{"compound": "Si1−xGex (x = 0.0625)/Si1−xGex (x = 0.40625) (substrate: Si(001))", "method": "ML-HSE06+SOC", "estimated first layer's gap [eV]": 1.1}
{"compound": "InAs1−xSbx (x = 0.6875)/AlxGa1−xSb (x = 0.5625) (substrate: In0.125Al0.875Sb(001))", "method": "ML-HSE06+SOC", "estimated first layer's gap [eV]": 0.08}
{"compound": "In0.375Ga0.625As0.375Sb0.625/InP1−xSbx (x = 0.4375) (substrate: AlSb(001))", "method": "ML-HSE06+SOC", "estimated first layer's gap [eV]": 0.20}
{"compound": "Si0.625Ge0.3125Sn0.0625/Si1−xGex (x = 0.0625) (substrate: Si0.5Ge0.5(001))", "method": "ML-HSE06+SOC", "estimated first layer's gap [eV]": 0.9}
{"compound": "GaAs1−xPx (x = 0.9375)/GaAs1−xPx (x = 0.8125) (substrate: GaAs(110))", "method": "ML-HSE06+SOC", "estimated first layer's gap [eV]": 1.7}
{"compound": "InxGa1−xSb (x = 0.5)/InxAl1−xSb (x = 0.25) (substrate: In0.25Al0.75Sb(001))", "method": "ML-HSE06+SOC", "estimated first layer's gap [eV]": 0.25}
{"compound": "ZnSe1−xTex (x = 0.5)/InxAl1−xP (x = 0.75) (substrate: GaAs0.375Sb0.625(001))", "method": "ML-HSE06+SOC", "estimated first layer's gap [eV]": 1.8}
{"compound": "zinc telluride/MgSe1−xTex (x = 0.6875) (substrate: Hg0.125Cd0.875Te(001))", "method": "ML-HSE06+SOC", "estimated first layer's gap [eV]": 1.2}
{"compound": "InxGa1−xAs (x = 0.5625)/In0.8125Al0.0625Ga0.125P (substrate: InP(001))", "method": "ML-HSE06+SOC", "estimated first layer's gap [eV]": 0.6}
{"compound": "In0.75Ga0.25As0.6875P0.3125/In0.125Al0.625Ga0.25As0.5Sb0.5 on In0.43Ga0.57As(001)", "method": "ML-HSE06+SOC", "estimated first layer's gap [eV]": 0.8}
{"compound": "In0.75Al0.25As0.25P0.75/In0.1875Ga0.8125P on GaAs(001)", "method": "ML-HSE06+SOC", "estimated first layer's gap [eV]": 1.7}
{"compound": "InxGa1−xAs (x = 0.8125)/In0.3125Al0.6875As0.375P0.625 (substrate: InP(001))", "method": "ML-HSE06+SOC", "estimated first layer's gap [eV]": 0.42}